| Compound | Space group | Case | Method | Remark | Result |
|---|---|---|---|---|---|
| YCoW2O8 | #1 | (110) surface plane, from the bulk band edges | ML-DFT-HSE06 | - | E_vac − E_VBM 5.3 eV |
| Fm-3m Ca(111) on Fm-3m Cu(100), fit 2 | - | - | ML-r²SCAN+rVV10 | this method failed a lab check | work of separation W_sep 2.2 J/m2 |
| amorphous Sb36S36Ga17Sn11 | - | - | ML-r²SCAN+rVV10 | a learned potential made the glass | density ρ 4.9 g cm⁻³ |
| amorphous Ge0.85Al0.15O1.17N0.5 | - | - | an ML model of a learned potential | - | density ρ 3.7 g cm⁻³ |